formula, symmetry, case, functional, VBM depth below vacuum [eV]
InTeI, "Pnma, No. 62", (0 1 0) face, ML-r2SCAN+rVV10, 6.17
AuBiCs2Br6, "Fm-3m, No. 225", (3 1 1) face, ML-r2SCAN, 5.54
ordered Mg0.375Cd0.625Sb, "P1, No. 1", (1 -2 1) face, ML-r2SCAN+rVV10, 4.66
HgNa2O2, "P43212, No. 96", (1 1 0) face, ML-r2SCAN, 4.52
ZrCaO3, "Pnnm, No. 58", (1 0 0) face, ML-r2SCAN, 6.25
MnMoO4, Cmcm, (011) surface, ML-r2SCAN+U, 6.63
Sr3GeP4, "Pnma, No. 62", (0 0 1) face, ML-r2SCAN+rVV10, 3.16
NiAl2O4, I41/amd, (112) surface, ML-r2SCAN, 5.38